All results below come from a machine-learned surrogate that estimates what the named method would give; none is a calculation or measurement. Some random noise has been added.

Turning to a single P atom replacing Ge in the interfacial region of V3Rh/Ge(111) (remark: an idealized interface), the ML-predicted r²SCAN interface segregation energy (referenced to the dopant inside the semiconductor, negative if the best interface site attracts it) amounts to about -1.7 eV.
This section concerns a single S atom replacing Si at the TiNi2Ga/Si(111) interface (remark: an idealized interface), whose energy of segregation (dopant at the optimal interface site minus dopant in the semiconductor) in ML-predicted r²SCAN is -1.2 eV.
In ML-predicted r²SCAN, the dopant segregation energy (positive if the dopant prefers the semiconductor interior to every interface site) associated with interstitial Cr where HfN meets Si(110) (remark: an idealized interface) is -2.2 eV.
With ML-predicted r²SCAN, the segregation energy per dopant atom for an extra Sc atom between lattice sites at the interface that Si(100) forms with a-Y2O3 (remark: an idealized interface; a learned potential made the glass) is -3.13 eV.
With the ML-predicted r²SCAN functional, the segregation energy (best interface site versus semiconductor bulk, negative values favour pile-up) for an interstitial Co atom at the Re (hcp)/Si(111) interface (remark: an idealized interface) works out to -3.05 eV.
The ML-predicted r²SCAN segregation energy (best interface site versus semiconductor bulk, negative values favour pile-up) for a substitutional Al atom sitting between the BaSi (relaxed from COD 2311051) film and the Si(100) surface (remark: an idealized interface) is about -1.2 eV.
Next is an extra N atom between lattice sites sitting between the CaBi2 film and the Si(100) surface (remark: an idealized interface), where ML-predicted r²SCAN puts the segregation energy (best interface site versus semiconductor bulk, negative values favour pile-up) at -1.9 eV.
The solute segregation energy (energy with the dopant at its preferred interface site less that with it in the semiconductor) obtained with ML-predicted r²SCAN for P on the Si sublattice at an interface site in the YGe/Si(111) stack (remark: an idealized interface) is -1.3 eV.
Note that the ML-predicted r²SCAN segregation energy (energy change on moving the dopant from inside the semiconductor to its most stable interface site) for one Sn atom in place of a host Si atom at the interface of a-Al2O3 on Si(100) (remark: an idealized interface; a learned potential made the glass) is about 0.4 eV.
In ML-predicted r²SCAN, the dopant segregation energy associated with C at an interstitial site at an interface site in the Yb/Si(111) stack (remark: an idealized interface) is about -1.25 eV.
ML-predicted r²SCAN predicts the dopant segregation energy (best interface site relative to the semiconductor interior, negative if the interface is preferred) for Be on a host lattice site at the boundary between Si(110) and a film of Zr5Ge3 (Mn5Si3 type) (remark: an idealized interface) to be -2.0 eV.
In this work, the solute segregation energy (energy with the dopant at its preferred interface site less that with it in the semiconductor) for interstitial Ag at the interface of Zn on Si(110) (remark: an idealized interface) at the ML-predicted r²SCAN level is about -2.15 eV.
In the ML-predicted r²SCAN description of a substitutional Se atom placed at the RhO2-on-Ge(111) interface (remark: an idealized interface), the solute segregation energy (energy with the dopant at its preferred interface site less that with it in the semiconductor) is -2.47 eV.
Estimated segregation energy (best interface site versus semiconductor bulk, negative values favour pile-up) for the Ga-on-Si substitution at the buried interface of Mg (hcp)-covered Si(110) (remark: an idealized interface) (ML-predicted r²SCAN): -1.00 eV.
For interstitial Ru sitting between the W5Si3 film and the Si(111) surface (remark: an idealized interface), we find the ML-predicted r²SCAN bulk-to-interface segregation energy to be -2.6 eV.
